However they are worded, all statements below give machine-learned estimates of the named method's results, not calculations or measurements. Some random noise has been added.

The interfacial dopant segregation energy obtained with ML-estimated r2SCAN for an extra Sc atom between lattice sites at the Si(001) face beneath a layer of Nb3Rh (relaxed from COD 1538197) (remark: an idealized interface) is -2.28 eV.
The table lists the ML-estimated HSE06 sequential binding energy (energy with which the preformed neutral cluster holds one further neutral interstitial) for an interstitial F atom held at the vacancy-dopant cluster Te2V in silicon as about 2.9 eV.
We consider substitutional Ni in the first coordination shell of a substitutional Hf atom in silicon, for which the ML-estimated HSE06 pair binding strength (energy by which the neutral pair lies below its separate neutral constituents) is 1.5 eV.
The work of separation (relaxed, with the impurity staying on whichever surface gives the lower energy) that ML-estimated r2SCAN+rVV10 assigns to the Sn(100)/lithium niobate-type LiTaO3(11-20) stack with 2.5e14 atoms/cm² of Si between the layers (remark: this method failed a lab check: a work of adhesion's change between two substrates) is 0.6 J/m².
When a substitutional Te atom at the interface between Mo3Si (A15) and Ge(110) (remark: an idealized interface) is treated with ML-estimated r2SCAN, the segregation energy is about -2.76 eV.
The table lists the ML-estimated r2SCAN work of separation for an interface holding an amount of H equivalent to 1/3 ML between Li(110) and ζ-Fe2N-type Mo2C(111) (remark: not checked against measurements) as 2.43 J/m².
ML-estimated r2SCAN | the Cu interstitial at the buried interface of Rh-covered Si(111) (remark: an idealized interface) | interface segregation energy (lowest-energy interface site minus semiconductor bulk site) | -1.53 eV
Method: ML-estimated HSE06; property: pairwise binding energy; structure: an added S atom on top of the layer and a single N adatom in adjacent positions in the monolayer WS2 lattice (remark: all defects neutral); value: 1.4 eV.
